# Learned estimates of DFT results for materials that may not exist (not simulated directly)

According to ML-r2SCAN with hybrid band edges, amorphous Al0.5Er0.5O0.91N0.39 on GaN (remark: a learned potential made the glass; this method failed a lab check; 4f levels left out) has an Ec(Al0.5Er0.5O0.91N0.39) - Ec(GaN) of 1.39 eV.
According to ML-r2SCAN with hybrid band edges, an a-Ho0.7Hf0.3O1.65/Si stack (remark: a learned potential made the glass; this method failed a lab check; 4f levels left out) has an Ec(Ho0.7Hf0.3O1.65) - Ec(Si) of 1.62 eV.